Properties predicted by machine learning for possibly hypothetical materials.

Q: What does ML-r²SCAN shifted to the HSE06 gap give for Cu3ZnTa4O14 (P-1)?
A: The refractive index in the long-wavelength limit is 2.1.

Q: What does ML-r²SCAN+rVV10 shifted to the HSE06 gap give for AlGaSSe (R3m, #160)?
A: The refractive index in the long-wavelength limit is 2.5.

Q: What does ML-r²SCAN shifted to the HSE06 gap+SOC give for Br5Cl2Rb3Sr2 (I4/mmm, #139)?
A: The refractive index in the long-wavelength limit is 1.6.

Task: estimate the ML-r²SCAN shifted to the HSE06 gap result for SmSnF7 (P21/c).
Answer: refractive index in the long-wavelength limit 1.46